Predictions of a model fitted to DFT for known or invented materials

| formula | space group | functional | reflectivity at the dip [%] |
|---|---|---|---|
| monoclinic Al2InMgLa | P2/c | ML-r2SCAN | 57 |
| rhombohedral Ga2InOsCr4 | R-3m | ML-r2SCAN | 48 |
| tetragonal Al4Zn3CuLa2 | P-4m2 | ML-r2SCAN | 54 |
| tetragonal Ru2YSi2 | I4/mmm | ML-r2SCAN | 38 |